Rough figures, taken from calculations and perturbed at random

Calculations on Nb on Hf's site next to interstitial H in monoclinic HfO2 (P21/c) with approximate HSE06 hybrid DFT yield an acceptor ionization energy (0/-) of 4.15 eV.
With approximate HSE06 hybrid DFT, we obtain for Si vacancy in diamond cubic Si (Fd-3m) a donor ionization energy (+/0) of 1.48 eV.